Machine-learning estimates, not calculations

1. SiC (P63mc), Cr migration by the vacancy mechanism, 4H, on C's site, paired with a vacancy of C, charge +1: ML-estimated r2SCAN migration enthalpy 5.58 eV